# Neural-network predictions for materials that may not exist (not calculations)

We ran ML-r²SCAN+rVV10 with HSE06 band edges on the PdS (101) [P4_2/m]/RuAl2 (111) [Fddd] heterojunction and found that its valence offset (film less substrate) is -1.26 eV.
When R-3m AgScO2(0001) on R3m MoS2(0001) is calculated with ML-r²SCAN+rVV10 with HSE06 band edges, the valence offset (film less substrate) is 0.44 eV.
We ran ML-r²SCAN+rVV10 with HSE06 band edges on the Cu2WS4 (001) [I-42m]/TiS3 (001) [P2_1/m] heterojunction, coincidence cell 2 and found that its valence offset (film less substrate) is -0.55 eV.
When the MgTe (11-20) [P6_3mc]/SnO (001) [P4/nmm] heterojunction is calculated with ML-r²SCAN+rVV10 with HSE06 band edges, the valence offset (film less substrate) is -1.16 eV.
We ran ML-r²SCAN+rVV10 with HSE06 band edges on the RbBr (100) [Fm-3m]/Rh2O3 (100) [Pbcn] heterojunction and found that its valence offset (film less substrate) is -2.24 eV.
We ran ML-r²SCAN+rVV10 with HSE06 band edges on P63mc AlN(10-10) on P4/nmm SnO(001) and found that its valence offset (film less substrate) is -2.12 eV.
We ran ML-r²SCAN+rVV10 with HSE06 band edges on the KCl (110) [Fm-3m]/Cu2CdGeTe4 (110) [I-42m] heterojunction and found that its valence offset (film less substrate) is -3.22 eV.
When the ZnAl2O4 (111) [Fd-3m]/K2S3 (100) [Cmc2_1] heterojunction, coincidence cell 2 is calculated with ML-r²SCAN+rVV10 with HSE06 band edges, the valence offset (film less substrate) is -2.19 eV.
When I-4 ZnIn2Te4(100) on I-4 ZnGa2Te4(100) is calculated with ML-r²SCAN+rVV10 with HSE06 band edges, the valence offset (film less substrate) is -0.07 eV.
When P-3m1 SnS2(0001) on R-3m Ba3As2O8(0001) is calculated with ML-r²SCAN+rVV10 with HSE06 band edges, the valence offset (film less substrate) is -1.05 eV.
When the Sr2In2O5 (100) [Ima2]/GaSe (0001) [P6_3/mmc] heterojunction is calculated with ML-r²SCAN+rVV10 with HSE06 band edges, the valence offset (film less substrate) is 0.44 eV.
When the SnSe (010) [Cmcm]/SrF2 (111) [Fm-3m] heterojunction is calculated with ML-r²SCAN+rVV10 with HSE06 band edges, the valence offset (film less substrate) is 5.22 eV.
When the TlBr (100) [Pm-3m]/ScAl3N4 (010) [Cm] [wurtzite (11-20)] heterojunction is calculated with ML-r²SCAN+rVV10 with HSE06 band edges, the valence offset (film less substrate) is 0.47 eV.
When Pm-3m SrZrO3(100) on R-3m YOF(0001) is calculated with ML-r²SCAN+rVV10 with HSE06 band edges, the valence offset (film less substrate) is 1.09 eV.
When Pm-3m BaSnO3(100) on F-43m GaAs(100) is calculated with ML-r²SCAN+rVV10 with HSE06 band edges, the valence offset (film less substrate) is -2.23 eV.
We ran ML-r²SCAN+rVV10 with HSE06 band edges on I-42d ZnGeP2(110) on R3c BiAlO3(11-20) and found that its valence offset (film less substrate) is 2.42 eV.